Estimated by a model fitted to DFT

[ML-r²SCAN+rVV10] cubic NdSb(100) deposited on SiC(110) (F-43m) (remark: this method failed a lab check: work of separation): work of separation = 1.92 J/m²
[ML-r²SCAN+rVV10] cubic ZrC(100) deposited on orthorhombic Ca3VN3(001) (remark: this method failed a lab check: work of separation): work of separation = 2.38 J/m²
[ML-r²SCAN+rVV10] Sr(111) on top of 4H-type SiC(10−10) (remark: this method failed its lab check): work of separation = 2.22 J/m²
[ML-r²SCAN+rVV10] CuPd(110) on top of CaO(001) (remark: this method failed a lab check: a work of adhesion's change between two substrates): work of separation = 1.11 J/m²